Surrogate-model predictions

We ran ML-HSE06 on the Br_O–Co_i pair in rock-salt MgO and found that its binding energy (positive if they attract) (Fermi level at the valence band's top) is -1.39 eV.
We ran surrogate HSE06 on the Te_Si–Cu_i pair in Si-I and found that its binding energy (positive if they attract) (Te_Si(0) + Cu_i(+1) → Te_Si–Cu_i(+1)) is 0.59 eV.
When the N_O–H_i pair in cassiterite (SnO2) is calculated with ML-predicted HSE06, the binding energy (positive if they attract) (between neutral defects) is 1.92 eV.
When the Fe_Hf–V_O pair in monoclinic HfO2 is calculated with surrogate HSE06, the binding energy (positive if they attract) (Fermi level at the host's own trapped hole's level) is -0.1 eV.
We ran ML-estimated HSE06 on the Cl_S–Fe_Mo pair in 2H-MoS2 and found that its binding energy (positive if they attract) (between neutral defects) is 0.14 eV.
When the In_Zn–Mg_Zn pair in wurtzite ZnO [P6_3mc] is calculated with ML-HSE06, the binding energy (positive if they attract) (between neutral defects) is -0.01 eV.
When the Mo_Al–Te_As pair in cubic AlAs is calculated with estimated HSE06, the binding energy (positive if they attract) (Mo_Al(-1) + Te_As(+1) → Mo_Al–Te_As(0)) is 0.83 eV.
We ran ML-estimated HSE06 on interstitial Li next to interstitial Na in alpha-Al2O3 [R-3c] and found that its binding energy (positive if they attract) (Li_i(+1) + Na_i(+1) → Li_i–Na_i(+2)) is -0.22 eV.
When the In_Ga–Sc_Ga pair in cubic GaAs is calculated with surrogate HSE06, the binding energy (positive if they attract) (In_Ga(0) + Sc_Ga(0) → In_Ga–Sc_Ga(0)) is -0.01 eV.
When the Ga_As–V_B pair in zinc-blende BAs is calculated with surrogate HSE06, the binding energy (positive if they attract) (between neutral defects) is 1.73 eV.
We ran ML-HSE06 on P on La's site next to Zn on Al's site in rhombohedral LaAlO3 [R-3c] and found that its binding energy (positive if they attract) (P_La(+2) + Zn_Al(0) → P_La–Zn_Al(+2)) is 0.59 eV.
When Si on B's site next to interstitial Mn in BN [F-43m] is calculated with ML-predicted HSE06, the binding energy (positive if they attract) (Si_B(+1) + Mn_i(+1) → Si_B–Mn_i(+2)) is -0.48 eV.
When Mn on Al's site next to P on Al's site in wurtzite AlN [P63mc] is calculated with ML-estimated HSE06, the binding energy (positive if they attract) (Fermi level at the valence band's top) is -1.49 eV.
When the Lu_Ga–Fe_i pair in wurtzite GaN [P6_3mc] is calculated with surrogate HSE06, the binding energy (positive if they attract) (between neutral defects) is 0.31 eV.
When the Al_Si–H_i pair in quartz (SiO2) [P3_221] is calculated with estimated HSE06, the binding energy (positive if they attract) (between neutral defects) is 5.93 eV.
When Mg on Si's site next to interstitial Fe in 3C-SiC [F-43m] is calculated with ML-HSE06, the binding energy (positive if they attract) (Mg_Si(0) + Fe_i(+1) → Mg_Si–Fe_i(+1)) is 2.46 eV.
We ran estimated HSE06 on the Ge_Zr–Na_i pair in m-ZrO2 and found that its binding energy (positive if they attract) (Ge_Zr(0) + Na_i(+1) → Ge_Zr–Na_i(+1)) is 0.53 eV.
When the Se_P–Na_i pair in zinc-blende InP is calculated with ML-predicted HSE06, the binding energy (positive if they attract) (Se_P(+1) + Na_i(+1) → Se_P–Na_i(+2)) is -0.39 eV.
When the Sb_Sr–Zr_Ti pair in antiferrodistortive TiSrO3 is calculated with ML-estimated HSE06, the binding energy (positive if they attract) (Sb_Sr(+3) + Zr_Ti(0) → Sb_Sr–Zr_Ti(+3)) is 0.05 eV.
When the Ge_In–Na_i pair in bixbyite In2O3 is calculated with ML-estimated HSE06, the binding energy (positive if they attract) (Ge_In(+1) + Na_i(+1) → Ge_In–Na_i(+2)) is -0.17 eV.
We ran surrogate HSE06 on the P_Si–W_Si pair in sinoite (Si2N2O) and found that its binding energy (positive if they attract) (P_Si(+1) + W_Si(+2) → P_Si–W_Si(+3)) is -1.26 eV.
When Hf on Ga's site next to Hf on Ga's site in β-Ga2O3 [C2/m] is calculated with ML-HSE06, the binding energy (positive if they attract) (between neutral defects) is -0.32 eV.
When P on Ga's site next to interstitial H in InGaZnO4 [P2/m] (an ordered alloy) is calculated with surrogate HSE06, the binding energy (positive if they attract) (between neutral defects) is 0.73 eV.
When the Al_Y–Te_O pair in cubic Y2O3 is calculated with ML-HSE06, the binding energy (positive if they attract) (Fermi level at mid-gap) is 1.46 eV.